# Neural-network predictions for known or invented materials

According to ML-r2SCAN with HSE06 band edges, Cl on the F site (ClF) in trigonal potassium hexafluorogermanate (under the most favorable growth conditions for the defect) (remark: further charges may be stable) has a defect formation enthalpy with the Fermi energy at midgap of 0.84 eV.